Machine-learning estimates, not calculations

compound, method, remark, W_sep [J m⁻²]
orthorhombic VB (111)/bcc Ta (100) interface, ML-estimated r2SCAN+rVV10, -, 5.05
Fd-3m ZrMo2(110) on Pm-3m Ba3SnO(110), ML-estimated r2SCAN+rVV10, -, 1.63
CuZn (110)/Ca-ended orthorhombic perovskite-type CaZrO3 (010), ML-estimated r2SCAN+rVV10, this method failed a lab check: a work of adhesion's change between two substrates, 1.01
bcc Ta (110)/hexagonal NbB2 (0001) interface, ML-estimated r2SCAN+rVV10, -, 6.5
hexagonal Mg (0001)/cubic YPd3 (110) interface, ML-estimated r2SCAN+rVV10, -, 2.95
hexagonal PtSn (10-10)/trirutile Bi2MgO6 (110) interface, ML-estimated r2SCAN+rVV10, this method failed a lab check: work of separation, 2.56
Be (0001)/sinoite-type Si2N2O (110), ML-estimated r2SCAN+rVV10, this method failed its lab check, 1.62
Ce(001) on TiSi2(001) (C54 structure), ML-estimated r2SCAN+rVV10, "this method has passed no lab check, and failed one on pairs that react", 2.59
cubic RhSi (110)/cubic RuSi (110) interface, ML-estimated r2SCAN+rVV10, this method failed a lab check: work of separation, 4.65
Os(0001) on VB(101) (CrB structure), ML-estimated r2SCAN+rVV10, "this method has passed no lab check, and failed one on pairs that react", 4.72
P3121 Te(10-10) on P21/m PbTi3O7(100), ML-estimated r2SCAN+rVV10, -, 0.29
orthorhombic Ru4Si3 (001)/chalcopyrite CaGeN2 (001) interface, ML-estimated r2SCAN+rVV10, this method failed a lab check: work of separation, 2.58
antifluorite Ir2P (111)/α-Ti3SiC2 (0001) interface, ML-estimated r2SCAN+rVV10, -, 5.33
hexagonal MgB2 (0001)/C15 YRh2 (110) interface, ML-estimated r2SCAN+rVV10, -, 4.59
P6/mmm SrAg5(0001) on Fm-3m CoSi2(111), ML-estimated r2SCAN+rVV10, -, 2.17
tetragonal ZrO2 (001)/rhombohedral CuAlO2 (01-12) interface, ML-estimated r2SCAN+rVV10, -, 1.49